# Values estimated by a neural network for materials that may not exist

Ru6PdPt6Cu3Ti5 in #8
functional: ML-r2SCAN
K_0: 240 GPa

Ba2Cu3BeSb4 in #115
functional: ML-r2SCAN+rVV10
K_0: 65 GPa

Zr48ReSi15 in P1
functional: ML-LDA
K_0: 128 GPa

Ruddlesden–Popper NaSmTiO4 in #129
functional: ML-r2SCAN
K_0: 127 GPa

AgSn4 in #125
functional: ML-r2SCAN
K_0: 54 GPa

Ca6LuIn3Pd7 in #71
functional: ML-r2SCAN
K_0: 63 GPa

BaCa2Mg in I4/mmm
functional: ML-r2SCAN
K_0: 15.9 GPa

Sc3Cd2Ga4Ru9 in #65
functional: ML-r2SCAN
K_0: 174 GPa

TaWSi2 in #166
functional: ML-PBEsol
K_0: 221 GPa

Ti2AlP2 in #71
functional: ML-r2SCAN
K_0: 130 GPa

CaZrAs4Ir4 in P21
functional: ML-r2SCAN
K_0: 153 GPa

Al(SeH)Se in #29
functional: ML-r2SCAN
K_0: 14.1 GPa

Ag3AsS3 in #161
functional: ML-r2SCAN+rVV10
K_0: 37.6 GPa

CsCaIBr2 in #127
functional: ML-r2SCAN+rVV10
K_0: 21.4 GPa

Ba2InSbN4 in I-4
functional: ML-r2SCAN
K_0: 85 GPa

Ca3Ta3WN8 in R-3m
functional: ML-r2SCAN
K_0: 199 GPa

Mg26Bi6Ru2Rh3 in #69
functional: ML-r2SCAN
K_0: 51.8 GPa

TiNbGeC in #186
functional: ML-r2SCAN
K_0: 184 GPa

La6Au5Zn in #71
functional: ML-r2SCAN
K_0: 68 GPa

NiBiTe in #51
functional: ML-r2SCAN+rVV10
K_0: 67 GPa

Lu2AgMoO6 in #26
functional: ML-r2SCAN
K_0: 154 GPa

Ba2SrTi2O7 in #129
functional: ML-r2SCAN
K_0: 132 GPa

Rb8Tl4H4Au2Br3 in #197
functional: ML-r2SCAN+rVV10
K_0: 15.1 GPa

InGaPt2 in I4/mcm
functional: ML-PBEsol
K_0: 154 GPa

BaSrGa2Te5 in P-1
functional: ML-r2SCAN+D4
K_0: 25.0 GPa

D019 Mg3Sn
functional: ML-PBEsol
K_0: 45.9 GPa

NiCa2Sc2N2F in #139
functional: ML-r2SCAN
K_0: 106 GPa

PbV2O7 in #4
functional: ML-r2SCAN+U
K_0: 30.0 GPa

K9Li4Mg3As3P3 in #115
functional: ML-r2SCAN
K_0: 22.8 GPa

ScCo2B2 in #44
functional: ML-r2SCAN
K_0: 206 GPa

Y3Mg3Sn10Rh5 in #59
functional: ML-r2SCAN
K_0: 95 GPa

CuIrO3 in #14
functional: ML-r2SCAN+U
K_0: 205 GPa